Predictions of a model fitted to DFT for known or invented materials

[ML-r2SCAN] amorphous lanthanum hafnium oxynitride (La0.63Hf0.37O0.723N0.641) (remark: a learned potential made the glass): total dielectric constant (electronic + ionic) = 25.9
[ML-r2SCAN] Sn on AlGaN2(0001): interface energy = 1.18 J/m^2